formula; symmetry; system; functional; remark; result
amorphous Y44P38Si13Zr5 oxide; -; -; ML-r²SCAN+rVV10; a learned potential made the glass; density 3.91 g/cm³
In2Be2O5 on top of 1L-MoS2; -; -; ML-r²SCAN with hybrid band edges; "a learned potential made the glass; this method failed a lab check"; electron barrier 0.44 eV
Ca (001) coating on La-terminated La2SiO5 (010); -; -; ML-r²SCAN+rVV10; this method failed a lab check; work of separation 0.97 J/m²
CuNbF6; #148; -; ML-r2SCAN; -; bulk modulus 16.7 GPa
ScRh4; #87; -; ML-r2SCAN; -; plasma frequency 3.72 eV
MgMn2S4; #141; -; ML-GW (G0W0 from r²SCAN); -; estimated band gap 1.04 eV
Ba2SiMoO6; #60; -; ML-HSE06; -; estimated band gap 1.66 eV
NaCd2InS4; I-42m; Cd vacancy, in the growth that favours it most; ML-r²SCAN with HSE06 band edges; further charges may be stable; formation energy with Fermi level in mid gap 2.24 eV
Ba8Bi8SbAs7Pt7Au; P63mc; (11-20) surface; ML-r2SCAN; -; work function 3.44 eV
NiPtO3(10-3) slab; #14; -; ML-r2SCAN; -; surface energy 1.64 J/m²
LuCuCa2O4; #164; -; ML-r²SCAN+U; -; energy of formation -2.98 eV per atom
MgAlC4; P6/mmm; (10-13) surface; ML-r2SCAN; -; work function 3.55 eV